amorphous HfZrOxNy (Hf:Zr = 60:40, O:N = 42:58) by ML-r2SCAN meta-GGA (remark: a learned potential made the glass) => zero-frequency dielectric constant 27.7
amorphous Si0.6B0.29P0.11O1.91 by ML-r2SCAN meta-GGA (remark: a learned potential made the glass) => zero-frequency dielectric constant 3.78
amorphous Ba0.16Ag0.07As0.28Se0.49 by ML-r2SCAN meta-GGA (remark: a learned potential made the glass) => zero-frequency dielectric constant 16.3
amorphous Ge44Si23Ta23Hf10 oxide by ML-r2SCAN meta-GGA (remark: a learned potential made the glass) => zero-frequency dielectric constant 8.0
amorphous Ti0.46Ca0.24Si0.2Ge0.1O1.76 by ML-r2SCAN meta-GGA (remark: a learned potential made the glass) => zero-frequency dielectric constant 14.5
amorphous SiMgOxNy (Si:Mg = 74:26, O:N = 34:66) by ML-r2SCAN meta-GGA (remark: a learned potential made the glass) => zero-frequency dielectric constant 8.7
amorphous Mg0.5Ta0.12H0.38 (ρ = 1.806 g/cm³) by ML-r2SCAN meta-GGA (remark: a learned potential made the glass) => zero-frequency dielectric constant 11.8
amorphous Nb11Te14S75 by ML-r2SCAN meta-GGA (remark: a learned potential made the glass) => zero-frequency dielectric constant 11.1